Q: What does ML-HSE06 give for Sr3Ho2SiS2O2 (P3) (remark: 4f levels left out)?
A: The predicted band gap is 0.62 eV.

Q: What does ML-HSE06 give for CuBiNiVO6 (P2_1)?
A: The predicted band gap is 2.83 eV.

Task: estimate the ML-HSE06 result for Li2MgCaCl6 (R3).
Answer: predicted band gap 7.15 eV

Q: What does ML-HSE06 give for Cs3Rb3Cd2Te6 (P2_1)?
A: The predicted band gap is 1.82 eV.

Task: estimate the ML-HSE06 result for LaLuMo2Rh2O12 (Cm).
Answer: predicted band gap 2.35 eV

Q: What does ML-HSE06 give for SrCr4O8 (P2_1/c)?
A: The predicted band gap is 0.81 eV.

Q: What does ML-HSE06 give for Mg2Nb2V2CdPt10 (P6_3/mmc)?
A: The predicted band gap is 0.00 eV.

Task: estimate the ML-HSE06 result for ZnSb2Se2S2 (Aem2).
Answer: predicted band gap 1.66 eV

Task: estimate the ML-HSE06+D3 result for InGaSc2Sb4 (I-42m).
Answer: predicted band gap 0.68 eV

Task: estimate the ML-HSE06 result for Cu4ZnO5 (I4/m).
Answer: predicted band gap 2.74 eV

Task: estimate the ML-HSE06 result for Sc3AsTe3 (I4132).
Answer: predicted band gap 0.00 eV

Q: What does ML-GW (G₀W₀@r²SCAN) give for Sr2CaSbAs (Cmce)?
A: The predicted band gap is 1.87 eV.

Q: What does ML-HSE06 give for Mg4TeSe2S (R3m)?
A: The predicted band gap is 1.93 eV.

Q: What does ML-HSE06 give for lanthanum niobate (LaNbO4) (C2/m)?
A: The predicted band gap is 5.00 eV.

Task: estimate the ML-HSE06 result for K4Hf2Se3S3O24 (R-3m).
Answer: predicted band gap 6.01 eV

Task: estimate the ML-HSE06 result for Na3LaAc2Te6 (C2/m).
Answer: predicted band gap 2.25 eV

Task: estimate the ML-HSEsol result for Ac2YTa3O12 (C2/c).
Answer: predicted band gap 5.82 eV

Q: What does ML-HSE06 give for Sr8Mn8HfGe7O32 (Cm)?
A: The predicted band gap is 2.96 eV.

Q: What does ML-HSE06 give for CsTlAl2Cl8 (R-3)?
A: The predicted band gap is 6.14 eV.

Task: estimate the ML-HSE06 result for Ga3Ge2 (P2_1/m).
Answer: predicted band gap 0.00 eV

Q: What does ML-HSE06 give for Y2PtN2 (I4/mmm)?
A: The predicted band gap is 0.00 eV.

Q: What does ML-GW (G₀W₀@r²SCAN) give for BaSiAs2 (I-42d)?
A: The predicted band gap is 1.41 eV.

Q: What does ML-HSE06+D3 give for K3As2Te4 (P21/c)?
A: The predicted band gap is 1.54 eV.

Q: What does ML-HSE06 give for PS2 (R3m)?
A: The predicted band gap is 1.29 eV.

Task: estimate the ML-HSE06 result for Al2NiO (R-3m).
Answer: predicted band gap 0.00 eV

Task: estimate the ML-HSE06 result for RbTlSc2S4 (P-6m2).
Answer: predicted band gap 2.20 eV

Q: What does ML-DD-r²SCANH with spin-orbit coupling give for SrZnSnSe4 (Ama2)?
A: The predicted band gap is 2.97 eV.

Q: What does ML-HSE06 give for Si3ZrSe8 (P4/mmm)?
A: The predicted band gap is 1.37 eV.

Task: estimate the ML-HSE06 result for C7H2Ag2O6 (C2/c).
Answer: predicted band gap 3.01 eV

Q: What does ML-HSE06 with spin-orbit coupling give for BaNbTcO7 (R-3)?
A: The predicted band gap is 3.81 eV.

Task: estimate the ML-HSE06 result for NbXeF7 (P2_1/c).
Answer: predicted band gap 5.23 eV

Q: What does ML-PBE0 give for Cs9Rb3Ga24O40Br4 (R3m)?
A: The predicted band gap is 5.03 eV.